At the ML-HSE06 with spin–orbit coupling level, the GaAs0.5Sb0.5–In0.125Al0.875As0.4375Sb0.5625 heterointerface (substrate: Al0.8125Ga0.1875P(110)) (remark: this method failed a lab check) shows an electron barrier from the first layer into the second of -0.29 eV.
At the ML-HSE06 with spin–orbit coupling level, the In0.625Ga0.375As0.1875P0.8125–In0.3125Ga0.6875As0.3125Sb0.6875 heterointerface (substrate: InP(001)) (remark: this method failed a lab check) shows an electron barrier from the first layer into the second of 0.12 eV.
According to ML-HSE06 with spin–orbit coupling, the Sn–Si0.65625Ge0.34375 heterointerface (substrate: Ge(001)) (remark: this method failed a lab check) has an electron barrier from the first layer into the second of -0.48 eV.
At the ML-HSE06 with spin–orbit coupling level, In0.625Ga0.375As/In0.125Al0.875As on InP(001) (remark: this method failed a lab check) shows an electron barrier from the first layer into the second of 0.79 eV.
At the ML-HSE06 with spin–orbit coupling level, the Hg0.3125Cd0.4375Mg0.25S–AlAs0.0625P0.9375 heterointerface (substrate: GaAs(001)) (remark: this method failed a lab check) shows an electron barrier from the first layer into the second of 0.57 eV.
According to ML-HSE06 with spin–orbit coupling, the GaAs0.125P0.5625Sb0.3125–AlAs0.9375P0.0625 heterointerface (substrate: In0.5625Al0.4375As0.3125Sb0.6875(001)) (remark: this method failed a lab check) has an electron barrier from the first layer into the second of 0.25 eV.
According to ML-HSE06 with spin–orbit coupling, the In0.9375Ga0.0625As–In0.625Ga0.375As0.4375Sb0.5625 heterointerface (substrate: InAs(110)) (remark: this method failed a lab check) has an electron barrier from the first layer into the second of 0.44 eV.
At the ML-HSE06 with spin–orbit coupling level, In0.1875Al0.125Ga0.6875As/In0.0625Al0.8125Ga0.125As0.1875Sb0.8125 on In0.75Al0.25As(001) (remark: this method failed a lab check) shows an electron barrier from the first layer into the second of 0.90 eV.